Q: What does ML-DFT (r2SCAN) give for a Zr2Si/diamond(110) Schottky junction?
A: The interfacial energy σ is 3.6 J/m2.

Task: estimate the ML-DFT (r2SCAN) result for an Er2Pt/6H-SiC(000-1) Schottky junction.
Answer: interfacial energy σ 1.3 J/m2

Task: estimate the ML-DFT (r2SCAN) result for IrTe2 on ZnTe(110).
Answer: interfacial energy σ 0.8 J/m2

Q: What does ML-DFT (r2SCAN) give for PtSn4 on SiGe(001)?
A: The interfacial energy σ is 0.7 J/m2.

Task: estimate the ML-DFT (r2SCAN) result for a ScSi/GaN(10-10) Schottky junction.
Answer: interfacial energy σ 0.5 J/m2

Q: What does ML-DFT (r2SCAN) give for YSn3 on GaP(001)?
A: The interfacial energy σ is 0.2 J/m2.

Task: estimate the ML-DFT (r2SCAN) result for a Be2Fe/BP(001) Schottky junction.
Answer: interfacial energy σ 2.2 J/m2

Task: estimate the ML-DFT (r2SCAN) result for a V3Sn/6H-SiC(0001) Schottky junction.
Answer: interfacial energy σ 1.6 J/m2

Q: What does ML-DFT (r2SCAN) give for Au2Pb on CdZnTe2(001)?
A: The interfacial energy σ is 0.3 J/m2.

Task: estimate the ML-DFT (r2SCAN) result for a ZrPd3/4H-SiC(0001) Schottky junction.
Answer: interfacial energy σ 1.6 J/m2

Task: estimate the ML-DFT (r2SCAN) result for a Pd2Ge/AlGaSb2(001) Schottky junction.
Answer: interfacial energy σ 0.4 J/m2

Task: estimate the ML-DFT (r2SCAN) result for a VB/AlGaN2(0001) Schottky junction.
Answer: interfacial energy σ 2.2 J/m2

Q: What does ML-DFT (r2SCAN) give for a Zr2Ga/β-Ga2O3(100) Schottky junction?
A: The interfacial energy σ is -2.6 J/m2.

Task: estimate the ML-DFT (r2SCAN) result for a Ca5Au3/AlAs(001) Schottky junction.
Answer: interfacial energy σ -0.6 J/m2

Task: estimate the ML-DFT (r2SCAN) result for a LaCu2/6H-SiC(0001) Schottky junction.
Answer: interfacial energy σ 1.3 J/m2

Task: estimate the ML-DFT (r2SCAN) result for MoPt2Si3 on 6H-SiC(000-1).
Answer: interfacial energy σ 1.4 J/m2

Q: What does ML-DFT (r2SCAN) give for ScB2 on GaN(0001)?
A: The interfacial energy σ is -0.5 J/m2.

Task: estimate the ML-DFT (r2SCAN) result for a TiAl/Ge(111) Schottky junction.
Answer: interfacial energy σ 0.3 J/m2

Q: What does ML-DFT (r2SCAN) give for an ErZn12/diamond(110) Schottky junction?
A: The interfacial energy σ is 3.9 J/m2.

Task: estimate the ML-DFT (r2SCAN) result for a RhGa/diamond(001) Schottky junction.
Answer: interfacial energy σ 4.2 J/m2

Q: What does ML-DFT (r2SCAN) give for a Ca5Ge3/AlAs(001) Schottky junction?
A: The interfacial energy σ is -0.4 J/m2.

Task: estimate the ML-DFT (r2SCAN) result for a Nb3Au2/AlGaN2(0001) Schottky junction.
Answer: interfacial energy σ 1.0 J/m2

Q: What does ML-DFT (r2SCAN) give for an Au3Cu/c-BN(001) Schottky junction?
A: The interfacial energy σ is 4.9 J/m2.

Task: estimate the ML-DFT (r2SCAN) result for a PdGe/BAs(110) Schottky junction.
Answer: interfacial energy σ 1.3 J/m2